Na₂SnDyO₄ (space group C2/c) was studied in ML-r²SCAN+U, where its bulk elastic modulus equals 90 GPa.